CsBaVS₄ in Pnma, No. 62 / ML-r2SCAN+rVV10 / energy of formation: -1.68 eV/atom
Ta₃Fe/a-ZrO₂, with 4.5 interfacial O atoms per nm² / ML-DFT (r2SCAN) (remark: a learned potential made the glass) / unrelaxed work of separation: 3.54 J/m²
cobalt disilicide on top of gallium arsenide (100) / ML-DFT (r2SCAN) / interface energy: 1.63 J/m²
Sr₄NF₅ in Immm, No. 71 / ML-DFT (r2SCAN) / bulk modulus: 62 GPa
KLi₂Ge₃AsS₇ in C222₁, No. 20 / ML-r2SCANh / electronic permittivity: 4.69
CeCaH2Br4 in P-6m2 / ML-r2SCAN+rVV10 / predicted band gap: 1.33 eV
ZnBe₂Te₃ in C2, No. 5, (10-1) surface plane / ML-r2SCAN+rVV10 / ionization energy: 5.55 eV
Hf₃Os₄Ga in Im-3m, No. 229 / ML-DFT (r2SCAN) / phonon-limited resistivity at 300 K: 7.6 μΩ cm
Mg₆Sb₂AsN in Fm-3m, No. 225 / ML-DFT (r2SCAN) / hole mass: 0.38 m_e
Li₂PtO₂ in C2/c, No. 15 / ML-r2SCAN+U / bulk modulus: 97 GPa
a-Al₂Mg₂O₅/gallium nitride / ML-r2SCAN with hybrid band edges (remark: a learned potential made the glass; this method failed a lab check) / electron barrier: 1.80 eV
CuPd(110) on a tantalum hemicarbide (01−11) substrate / ML-r2SCAN+rVV10 (remark: this method failed a lab check) / work of separation: 3.81 J/m²
iron rhodium (110) on a neodymium monosulfide (100) substrate / ML-r2SCAN+rVV10 (remark: this method failed a lab check) / work of separation: 2.11 J/m²
Na₂CoSnS₄ in P1, No. 1, at 300 K / ML-DFT (r2SCAN) / isotopically pure lattice thermal conductivity: 1.55 W/(m K)
AgInSnS₄ in I-4, No. 82 / ML-r2SCAN+rVV10 / mean lattice thermal conductivity with one isotope of each element at 300 K by the Boltzmann equation in r2SCAN: 2.00 W/(m K)
CsKTe₂Se₆ in P3, No. 143 / ML-r2SCAN+rVV10 / hole mass: 0.81 m_e